Note: every value here is a machine-learned estimate of the named method's result; none was calculated or measured. Some random noise has been added.

With estimated HSE06, the binding energy (neutral pair relative to its separate neutral parts, positive if bound) for C at an interstitial site next to one Pt atom in place of a host Ge atom in SiGe is about 1.3 eV.
Entry for a defect pair in Si (Fd-3m) with the Fe interstitial next to one Ni atom in an interstitial position: estimated HSE06 binding energy (drop in energy from two distant neutral defects to one neutral pair) = 0.90 eV.
Based on estimated HSE06, the neutral-state binding energy for a complex of Ba occupying one Ge site and substitutional Ru on the Si site at nearest-neighbour separation in SiGe (F-43m) is estimated at about 2.0 eV.
Estimated total binding energy (fully separated minus clustered, neutral charge states throughout) for the vacancy-centred TeN3V cluster in silicon (estimated HSE06): 10.71 eV.
In estimated HSE06, the trapping energy (energy released when the neutral cluster binds one more neutral interstitial) associated with the defect in Si (Fd-3m) made by adding the Mo interstitial to the dopant-decorated vacancy Te4V is 0.19 eV.
The table lists the estimated HSE06 neutral-pair binding energy for the nearest-neighbour configuration of Au occupying one Si site and one Cu atom in an interstitial position in SiGe as 1.47 eV.
We consider Ge (Fd-3m) containing an extra vanadium atom between lattice sites attached to a vacancy decorated with two Al on adjacent substitutional sites, for which the estimated HSE06 capture energy (drop in energy on adding one neutral interstitial to the neutral cluster) is 2.8 eV.
Q: What is the estimated HSE06 pairing energy (isolated neutral defects minus neutral pair, positive if bound) for Be on the Ge sublattice with substitutional Al on the Si site as its nearest neighbour in SiGe (F-43m)? A: 0.3 eV.
The binding energy of the added interstitial obtained with estimated HSE06 for an extra Mo atom between lattice sites trapped by a vacancy decorated with one Bi on adjacent substitutional sites in Ge (remark: all defects neutral) is about 2.5 eV.
What does estimated HSE06 give for the defect-defect binding energy of the first-neighbour pair formed by the Pt_Si substitutional defect and an interstitial Nb atom in Si (remark: all defects neutral)? about 2.1 eV.
The predicted neutral complex binding energy for Pt at an interstitial site directly beside the N interstitial in Ge, using estimated HSE06, is 1.88 eV.
With exchange and correlation described by estimated HSE06, the pair binding energy for a pair of adjacent defects in SiGe (F-43m) comprising Au at an interstitial site and Ni on the Ge sublattice (remark: all defects neutral) is about 1.85 eV.
With the estimated HSE06 functional, the binding energy (neutral pair relative to its separate neutral parts, positive if bound) for the nearest-neighbour configuration of substitutional Cr on the Si site and Mn at a site normally held by Ge in SiGe works out to about 2.05 eV.
If estimated HSE06 is used for the 1NN complex of S substituting for Si with an interstitial Pt atom in SiGe (F-43m), the resulting pair binding strength (energy by which the neutral pair lies below its separate neutral constituents) is 1.4 eV.
Modelling a vacancy whose nearest neighbours include one Se in Si after capturing one W atom in an interstitial position (remark: all defects neutral) with estimated HSE06, one finds that the interstitial trapping energy is 3.3 eV.
For a system consisting of interstitial Ta added to the vacancy-centred CV cluster in silicon, the estimated HSE06 capture energy (drop in energy on adding one neutral interstitial to the neutral cluster) is about 4.5 eV.
Our estimated HSE06 estimate of the interstitial binding energy (relative to the existing neutral cluster and a distant neutral interstitial, positive if bound) for interstitial Cu held at a monovacancy with two In substituted in its first shell in Si (Fd-3m) is 2.02 eV.
In the estimated HSE06 description of the nearest-neighbour configuration of N on the Ge sublattice and substitutional La on the Ge site in SiGe, ordered as zinc blende (the real alloy is random), the neutral complex binding energy is about 2.8 eV.
